Surrogate-model predictions for real and hypothetical materials (not simulated directly):

ML-r2SCAN gives Hf2PdPt6 in P-3m1 an interband ε2 (1.25 eV) of 32.9.

ML-r2SCAN gives Sc4MgCu3 in C2 an interband ε2 (1.25 eV) of 18.3.

ML-r2SCAN gives HoCo2Si2 in Cm an interband ε2 (1.25 eV) of 22.9.

ML-r2SCAN predicts that ZrRuSb3 in I4mm has an interband ε2 (1.25 eV) of 24.8.

ML-r²SCAN+rVV10 predicts that YScTe in P4/nmm has an interband ε2 (1.25 eV) of 17.8.

ML-r2SCAN gives V4CuAg3 in P4/mmm an interband ε2 (1.25 eV) of 28.7.

ML-r2SCAN predicts that Co6BiAs in Pm-3 has an interband ε2 (1.25 eV) of 34.8.

ML-r2SCAN predicts that Sc6GaRh2Se3 in C2/m has an interband ε2 (1.25 eV) of 14.5.